Machine-learning estimates for materials that may not exist (not simulated directly).

ML-r2SCAN+rVV10 run on Ba₂CuS₂F₂(001) (I4/mmm) finished: work function = 4.75 eV
ML-HSE06 on a learned potential's paths run on Mn₂Ga₂O₇ (Fd-3m), Gaᵢ diffusion, ion charge: 3, path: the easiest finished: migration barrier = 1.16 eV
ML-DFT (r2SCAN) run on Ba3Mg6Ga2Sn3B (P4/nmm) finished: predicted band gap = 0.00 eV
ML-r2SCAN+U run on Ti₂V₃Te₄O₁₈ (Pmmm), neutral O vacancy defect, O-rich finished: formation energy = 2.79 eV
ML-DFT (r2SCAN) run on Ca₇Cr₃N₂ (P4/mmm) finished: plasma frequency = 2.05 eV
ML-DFT (r2SCAN) run on Li₂Ca₂Ge₂O₇ (P-31m) finished: electron effective mass = 0.48 m_e
ML-r2SCAN+rVV10 run on BaSr₂PdBO₂N (P4/nmm) finished: bulk modulus = 95 GPa
ML-RPBE run on Ga2CoPdCN3 (R-3m), (11-26) surface finished: adsorption energy of O by RPBE = 0.77 eV